Neural-network predictions for materials that may not exist (not first-principles results)

| formula | symmetry | case | theory | remark | result |
|---|---|---|---|---|---|
| Ge3TeSe2 | P-3m1 | - | ML-r2SCAN+rVV10 | - | Tr(κL)/3 of the isotopically pure material at 300 K (BTE, r2SCAN functional) 2.81 W m-1 K-1 |
| CoI2(10-10) | P-3m1 | from the bulk band edges | ML-hybrid DFT (HSE06) | - | ionization energy 6.95 eV |
| Y3VCu2SbAu2 | Immm | - | ML-r2SCAN+rVV10 | - | predicted band-gap energy 0.00 eV |
| PtSm2RaO5(100) | P4/mbm | from the bulk band edges | ML-DFT (r2SCAN) | 4f levels left out | ionization energy 2.50 eV |
| C16H16O5S | P-1 | vanadium incorporated on the O sublattice | ML-r2SCAN+rVV10 with HSE06 band edges | further charges may be stable | (+/0) defect level above the top of the valence band 1.25 eV |
| amorphous Si0.48Al0.37Ta0.15O1.494N0.264 | - | - | ML-DFT (r2SCAN) | a learned potential made the glass | ΔEf -2.65 eV per atom |
| Mg9Y | P-6m2 | - | ML-DFT (r2SCAN) | - | plasma frequency ωp 4.20 eV |
| KAg3Pd2Au | Immm | - | ML-DFT (PBEsol) | - | predicted band-gap energy 0.00 eV |
| As2Te2Se(01-111) | R-3m | from the bulk band edges | ML-r2SCAN+rVV10 | - | ionization energy 4.98 eV |
| W3Au/amorphous HfO2 | - | - | ML-DFT (r2SCAN) | a learned potential made the glass | ideal work of separation with unrelaxed surfaces 1.86 J m-2 |
| Zr2MnInGa3 | Pnma | - | ML-DFT (PBEsol) | - | electrical resistivity at 300 K 90 μΩ·cm |
| Li2GeSeS2 | Cmc21 | (100) surface | ML-DFT (r2SCAN) | - | ionization energy 6.07 eV |